Estimates, from a fitted model

For each compound: ML-estimated bulk modulus [GPa]; ML-estimated shear modulus G [gigapascals]; ML-estimated Debye temperature [kelvin]
Ce0.98Zr0.02 | 20.7 12.1 140
LiNd(SiO₃)₂ | 103 54 520
BaSrS₃ | 40.4 19.5 240
SnTeO₄ | 47.1 28.1 280
CoSbBi | 100 58 280
Li₄Si₂₄ | 87 58 580
Pt2.9Rh1.1 | 267 84 290
CsTbMo₂O₈ | 44.4 19.8 250
Ni₁₂In₃N₄ | 183 62 330
PrCrAs3 | 98 45.6 280
In₀.₅₁₂₁Ga₀.₀₂₇Zr₃Te₄ | 66 36.8 230
FeNiN | 191 70 420
MgB₂C₂ | 142 107 920
TiSi0.9Ge0.1 | 145 101 640
Be0.9B0.1 | 122 144 1200
phosphorus mononitride | 59 59 530